Surrogate-model predictions

Crystal & Symmetry & Case & Method & Remark & Energy of the -3/-5 transition above the valence band top [eV] \\
\hline
HfO2 & Pca21 & Be-on-Hf substitution directly beside substitutional Ta on the Hf site & ML-predicted HSE06 & shallow levels aren't counted & 5.53 \\